Machine-learning estimates, not calculations

Formula	Functional	Remark	Result
I4/mcm TiSb2(110) on Fm-3m BaO(100)	ML-r2SCAN+rVV10	this method failed a lab check: work of separation	ideal work of separation (W_sep) 0.62 J/m²
Pm-3m FeCo(110) on an I4/mmm Ba2ZnN2(101) substrate	ML-r2SCAN+rVV10	this method failed a lab check: work of separation	ideal work of separation (W_sep) 0.75 J/m²
Pnma ZrPtGe(001) on a P63/mmc Zr3Al3C5(0001) substrate	ML-r2SCAN+rVV10	-	ideal work of separation (W_sep) 3.04 J/m²
polar orthorhombic hafnia-type ZrO2(110) covered by In(101)	ML-r2SCAN+rVV10	this method failed a lab check: a work of adhesion's change between two substrates	separation work 0.82 J/m²
P42/mnm Ti2N(111) on P63/mmc Os(10-10)	ML-r2SCAN+rVV10	-	ideal work of separation (W_sep) 5.68 J/m²
Pm-3m Cu3Au(110) on Im-3m Mo(100)	ML-r2SCAN+rVV10	-	ideal work of separation (W_sep) 4.01 J/m²
P63/mmc PtSn(10-10) on an I41/amd TiO2(112) substrate	ML-r2SCAN+rVV10	this method failed a lab check: work of separation	ideal work of separation (W_sep) 0.53 J/m²
Cmc21 Bi2GeO5(100) on a Pnnm FeAs2(010) substrate	ML-r2SCAN+rVV10	-	ideal work of separation (W_sep) 1.13 J/m²
Fm-3m YH2(110) on I4/mmm Y2BiO2(103)	ML-r2SCAN+rVV10	-	ideal work of separation (W_sep) 1.38 J/m²
Fm-3m Co2MnSi(111) on a C2/m Ni3Sn4(20-1) substrate	ML-r2SCAN+rVV10	-	ideal work of separation (W_sep) 3.47 J/m²
Fm-3m AcH2(110) on a Pnma CsPbBr3(010) substrate	ML-r2SCAN+rVV10	this method failed a lab check: work of separation	ideal work of separation (W_sep) 1.3 J/m²
I4/mcm Fe2B(101) on an I4/mmm HfH2(112) substrate	ML-r2SCAN+rVV10	-	ideal work of separation (W_sep) 3.69 J/m²